Machine-learning estimates for possibly hypothetical materials (not calculations).

Na₂SbBi₄Au (space group I-4, tetragonal); ML-r2SCAN+rVV10; V/N 31.7 Å³/atom
Mg₃PtHf₄ (space group Pmm2, orthorhombic); ML-DFT (r2SCAN); L* value 79.4
K2Ge2S5·H2O (space group P1); ML-r2SCAN and HSE06; optical refractive index 1.89
Sb₂OS₂(0001) [R3m] covered by trigonal Li₂ZrF₆(10-10); ML-r2SCAN+rVV10 with HSE06 band edges; conduction-band offset (film minus the substrate) 2.76 eV
Ca3Ga2Se6 (space group I-4m2), at 300 K; ML-r2SCAN+rVV10; volumetric heat capacity at constant volume 1.48 MJ/(m³ K)
Fe₈HfRh₃ (space group R3m, rhombohedral); ML-DFT (r2SCAN); total DOS at the Fermi energy 0.65 per eV per atom
non-crystalline Ca-Y-P-O (cation ratio Ca:Y:P = 52:38:10); ML-r2SCAN with HSE06's shift (remark: a learned potential made the glass; this method failed a lab check); refractive index at 633 nm 1.862
In₃Cu₂Fe (space group Pmma, orthorhombic); ML-DFT (r2SCAN); Young's modulus (Y) 108 GPa
Fe₉Ga₁₂Ge₆C₂ (space group R3m, rhombohedral); ML-DFT (r2SCAN); magnetic moment per atom 0.001 Bohr magnetons per atom
Rh₂KSe₄ (space group P2/m, monoclinic); ML-hybrid DFT (HSE06); estimated direct gap E_g,dir with spin-orbit coupling included 1.28 eV
V₅Ge₃B (space group P6₃/mcm, hexagonal); ML-DFT (r2SCAN); vibrational free energy F_vib at T = 200 K 37.9 meV per atom
In₆Ga₂Ag (space group C2/c, monoclinic); ML-DFT (r2SCAN); L* value 93.8